# Estimates from a network trained on simulations for possibly hypothetical materials (not first-principles results)

* Li2GaInSe4 (space group I-4): ML-r²SCAN density 4.3 g/cm³
* NdIBrCl (space group R3m, No. 160): ML-r²SCAN+rVV10 density 4.6 g/cm³
* Ba5Hf4O13 (space group C2/c, No. 15): ML-HSEsol density 7.9 g/cm³
* Be9GaCo2Ni4 (space group P4/mmm, No. 123): ML-r²SCAN density 5.9 g/cm³